Neural-network predictions for known or invented materials (not simulated directly):

| Compound | Symmetry | Theory | Result |
|---|---|---|---|
| Fm-3m BaS(100) on C2/m Y2Si2O7(110) | - | ML-r2SCAN+rVV10 with HSE06 band edges | band offset VBM(BaS) − VBM(Y₂Si₂O₇) 2.2 eV |
| Cs₅RbPtTe₂ | Pnma | ML-G0W0 with spin-orbit coupling | predicted VBM–CBM gap 3.1 eV |